Au<sub>3</sub>NaCs<sub>2</sub>Sb<sub>2</sub> in #166 | ML-r²SCAN + SOC | SOC-induced conduction-band spin splitting 0.0 meV
ThCu<sub>2</sub>Tl<sub>2</sub>O<sub>4</sub> in #12 | ML-r²SCAN + SOC | SOC-induced conduction-band spin splitting 0.0 meV
Nb<sub>2</sub>Ra<sub>5</sub>O<sub>10</sub> in #119 | ML-r²SCAN + SOC | SOC-induced conduction-band spin splitting 0.0 meV
SnBeCsSbTe<sub>4</sub> in #2 | ML-r²SCAN + SOC | SOC-induced conduction-band spin splitting 0.0 meV
Ca5PbCl12 in C2/m | ML-r²SCAN + SOC | SOC-induced conduction-band spin splitting 0.0 meV
AlAgTeS in #24 | ML-r²SCAN + SOC | SOC-induced conduction-band spin splitting 0.0 meV
Rb2Cu2HfSe4 in C222 | ML-r²SCAN + SOC | SOC-induced conduction-band spin splitting 0.0 meV
Sn<sub>2</sub>BaCl<sub>6</sub> in #12 | ML-r²SCAN + SOC | SOC-induced conduction-band spin splitting 0.0 meV